Estimated by a model fitted to DFT

According to surrogate HSE06, the La_C-C_i complex in 4H-SiC in P63mc (remark: shallow levels aren't counted) has a depth of the +4/+3 level below the CBM of 3.05 eV.

At the surrogate HSE06 level, the Mn_Hf-Si_Hf complex in monoclinic HfO2 in P21/c (remark: shallow levels aren't counted) shows a ε(0/-1) measured down from the conduction band edge of 3.85 eV.